Machine-learning estimates, not calculations

| Formula | Theory | Remark | Ideal work of separation (W_sep) [J/m^2] |
|---|---|---|---|
| Ca(111) on top of N-ended δ-MoN-type MoN(11−20) | ML-estimated r²SCAN+rVV10 | this method has passed no lab check, and failed one on pairs that react | 2.64 |